Estimates for ideal, clean interfaces

Compound  Theory  Remark  Work of separation [J/m²]
Pm-3m ThTe(111) on P4/mmm MnPt(110)  estimated r2SCAN+rVV10  -  2.79
P21/m ZrSe3(001) with a Pm-3m LaCd(110) overlayer  estimated r2SCAN+rVV10  this method failed a lab check: work of separation  2.05